| Crystal | Functional | Remark | Electron barrier [eV] |
|---|---|---|---|
| monolayer MoSSe (S side down) on Ru(11-20) | ML-r²SCAN+rVV10 with HSE06 band edges | this method failed a lab check | 0.85 |
| monolayer arsenene on Tl(10-10) | ML-r²SCAN+rVV10 with HSE06 band edges | this method failed a lab check | 0.52 |
| monolayer GeS on Sn(101) | ML-r²SCAN+rVV10 with HSE06 band edges | this method failed a lab check | 1.02 |
| monolayer SnSe on PtTe | ML-r²SCAN+rVV10 with HSE06 band edges | this method failed a lab check | 1.23 |